AlRhB [P6₃mc, hexagonal] by ML-r2SCAN => bulk modulus 194 GPa
Ca₁₆PdSn₁₅O₄₈ [R3, rhombohedral] by ML-r2SCAN => bulk modulus 149 GPa
pyrochlore Gd₂Ge₂O₇ by ML-HSE06 => estimated band gap 4.94 eV
Mn₂VCrSb₄ [Cmmm, orthorhombic], (010) facet by ML-r2SCAN => surface energy 0.79 J/m²
Ho(OH)₃ [P6₃/m, hexagonal], H on the Ho site by ML-HSE06 (remark: further charges may be stable; 4f levels left out) => transition level above valence band (+1/0) 0.54 eV
YSb/ZnO (0001) interface by ML-r2SCAN with HSE06 band edges (remark: this method failed a lab check) => electron barrier -0.67 eV
La4Ir7Si6 [Im-3m] by ML-PBEsol+SOC => resistivity at 300 K 75 μΩ cm
Ba2Au3Ga4In [P-4m2] by ML-r2SCAN => formation energy -0.59 eV per atom